According to ML-r2SCAN+rVV10 with HSE06 band edges, a cubic NbN(100) contact to cubic ZnSe(100) (remark: this method failed a lab check) has an n-SBH of 0.50 eV. According to ML-r2SCAN+rVV10 with HSE06 band edges, Cmcm Y3Ge4(001) on Cmce P(010) (remark: this method failed a lab check) has an n-SBH of 0.21 eV. At the ML-r2SCAN+rVV10 with HSE06 band edges level, Fm-3m Ir(100) on Fm-3m Na2Te(111) (remark: this method failed a lab check) shows an n-SBH of 0.28 eV. According to ML-r2SCAN+rVV10 with HSE06 band edges, a rhombohedral Pd20Te7(01-12) contact to cubic CeO2(111) (remark: this method failed a lab check) has an n-SBH of 0.77 eV. At the ML-r2SCAN+rVV10 with HSE06 band edges level, a cubic HoHg(100) contact to orthorhombic NdBO3(011) (remark: this method failed a lab check; 4f levels left out) shows an n-SBH of 1.09 eV. According to ML-r2SCAN+rVV10 with HSE06 band edges, a monoclinic Co2Al9(101) contact to trigonal SiO2(10-10) (remark: this method failed a lab check) has an n-SBH of 3.12 eV. At the ML-r2SCAN+rVV10 with HSE06 band edges level, Imm2 Cu2GeTe3(010) on R-3m B(10-11) (remark: this method failed a lab check) shows an n-SBH of 1.68 eV. At the ML-r2SCAN+rVV10 with HSE06 band edges level, a tetragonal Hf5Te4(110) contact to rhombohedral B6As(10-11) (remark: this method failed a lab check) shows an n-SBH of 1.40 eV.